LiBiMgO4 in Imma
functional: ML-DFT-r2SCAN
effective mass of a hole (m*_h): 3.11 m_e

Ge2In2Se5 in P21/c
functional: ML-r2SCAN+rVV10
effective mass of a hole (m*_h): 1.01 m_e